{"compound": "SmBiO2Br2", "space_group": "P4mm", "method": "ML-r²SCAN", "r2SCAN-calculated ε_inf": 5.21}
{"compound": "FeCoTa metallic glass (atomic ratio Fe:Co:Ta = 50:42:8)", "method": "ML-r²SCAN", "remark": "a learned potential made the glass; the modulus is about 15% above a fully relaxed glass's", "Young's modulus (Y) [GPa]": 161}